## Pd2Al [#225]
ML-r2SCAN+rVV10 results
heat of formation: -0.75 eV atom⁻¹

## CuCl2 [#88]
ML-r2SCAN+U+rVV10 results
heat of formation: -0.71 eV atom⁻¹